Surrogate-model predictions

Calculations on the S$_{\mathrm{Se}}$-Si$_{\mathrm{W}}$ complex in 2H-WSe$_2$ with ML-estimated HSE06 yield a binding energy E$_b$ (neutral defects, energy released on pairing) of 0.02 eV. Calculations on the C$_{\mathrm{i}}$-F$_{\mathrm{i}}$ complex in monoclinic ZrO$_2$ [P2$_1$/c] with ML-estimated HSE06 yield a binding energy E$_b$ ((C$_{\mathrm{i}}$–F$_{\mathrm{i}}$) (q = 0) from C$_{\mathrm{i}}$ (q = +1) + F$_{\mathrm{i}}$ (q = -1), energy released on pairing) of 0.75 eV.